- 1L-HfS2/Zr(0001) interface: ML-r²SCAN+rVV10 rigid work of separation 2.89 J m-2
- Al2BaBe13Pt3Y [R3]: ML-r2SCAN meta-GGA plasma frequency 3.22 eV
- K7O24Se6Ta [R-3]: ML-r2SCAN meta-GGA (remark: without LO-TO splitting) top zone-centre optical mode 965 cm^-1
- Au3Pt gate on a-ZrO2, interfacial oxygen 2 nm⁻²: ML-r2SCAN meta-GGA (remark: a learned potential made the glass; this method failed a lab check) gate electrode EWF 5.64 eV
- NaCu2TaTe4 [Ama2], (010) surface: ML-r²SCAN+rVV10 ionisation energy 4.60 eV
- PtU(10-10) [P6/mmm]: ML-RPBE ΔE_CO* (RPBE) -1.36 eV
- K2S6TeY2 [C2/m]: ML-r²SCAN+rVV10 estimated band gap Eg 2.54 eV
- BaIrO6Sr2 [P21/c]: ML-r2SCAN meta-GGA estimated band gap Eg 0.86 eV
- Ca2NbO7V [C2/c]: ML-DD-r²SCANH estimated band gap Eg 5.83 eV
- Hg3Mg4Mn3O17Si2(1 0 0) [P-1], from the bulk band edges: ML-HSE06 hybrid DFT ionisation energy 7.18 eV
- NiS2 bilayer: ML-r²SCAN+rVV10 (remark: this method failed a lab check) work of separation 0.448 J m-2
- F7Fr2Pa(0 1 0) [C2/c]: ML-r2SCAN meta-GGA surface energy per unit area 0.21 J m-2
- BiPd2F11 [P21]: ML-r2SCAN meta-GGA G-modulus 20.8 GPa
- Sb2Se3 [Pbcn], Sb diffusion via vacancies, ion charge: 3, path: the easiest: ML-r²SCAN on a learned potential's paths diffusion barrier 0.75 eV
- Co3O14Pt2Rh3 [P1]: ML-r²SCAN+U formation enthalpy -0.96 eV per atom
- La4Ti3O12(10-14) on a CoAl2O4(100) substrate: ML-r²SCAN+rVV10 with HSE06 band edges barrier height for holes going from the film to the substrate -0.66 eV